Neural-network predictions:

| Formula | Functional | Remark | ε<sub>s</sub> |
|---|---|---|---|
| amorphous Al46H40N14 at 2.027 g/cm³ | ML-r2SCAN | a learned potential made the glass | 8.9 |
| a-Si–Te–S (9 at.% Si, 35 at.% Te and 56 at.% S) | ML-r2SCAN | a learned potential made the glass | 15.1 |
| a-Zn<sub>0.57</sub>Si<sub>0.27</sub>W<sub>0.16</sub>O<sub>x</sub> | ML-r2SCAN | a learned potential made the glass | 9.6 |
| amorphous Si68Mg26B6 oxynitride with 38% N | ML-r2SCAN | a learned potential made the glass | 7.26 |
| a-As–Te (62 at.% As and 38 at.% Te) | ML-r2SCAN | a learned potential made the glass | 22.9 |
| a-Si-Ti-O-N (cation ratio Si:Ti = 59:41, N/(N+O) = 0.56) | ML-r2SCAN | a learned potential made the glass | 14.1 |
| a-P-B-Sr-O-N (cation ratio P:B:Sr = 80:13:7, N/(N+O) = 0.79) | ML-r2SCAN | a learned potential made the glass | 8.1 |
| a-Si<sub>0.71</sub>Sr<sub>0.16</sub>Hf<sub>0.13</sub>O<sub>x</sub> | ML-r2SCAN | a learned potential made the glass | 6.69 |
| amorphous Al71Si22Zn7 oxide | ML-r2SCAN | a learned potential made the glass | 7.7 |
| a-SiBNH (atomic ratio Si:B:N:H = 36:36:18:10, 2.179 g/cc) | ML-r2SCAN | a learned potential made the glass | 13.8 |
| a-La<sub>0.67</sub>Nb<sub>0.29</sub>Hf<sub>0.04</sub>O<sub>x</sub> | ML-r2SCAN | a learned potential made the glass | 24.2 |
| a-Si–P–Se (8 at.% Si, 33 at.% P and 59 at.% Se) | ML-r2SCAN | a learned potential made the glass | 8.7 |
| a-SnGeZrO<sub>x</sub> (Sn:Ge:Zr = 58:24:18) | ML-r2SCAN | a learned potential made the glass | 14.2 |
| amorphous Hf57Co43 oxynitride with 18% N | ML-r2SCAN | a learned potential made the glass | 19.3 |
| a-Ga–Ge–Te (11 at.% Ga, 20 at.% Ge and 69 at.% Te) | ML-r2SCAN | a learned potential made the glass | 24.8 |
| a-Hf-Si-O-N (cation ratio Hf:Si = 80:20, N/(N+O) = 0.39) | ML-r2SCAN | a learned potential made the glass | 19.6 |